| Formula | Method | Remark | Work of separation [J/m²] |
|---|---|---|---|
| bilayer Ta2GeF12 | ML-r2SCAN+rVV10 | this method failed a lab check | 0.318 |